Machine-learning estimates, not calculations

With estimated r²SCAN, we obtain for migration of the Bi_{C}–V_{C} pair in 3C-silicon carbide [F-43m, #216] (charge state 0) a migration barrier of 5.58 eV.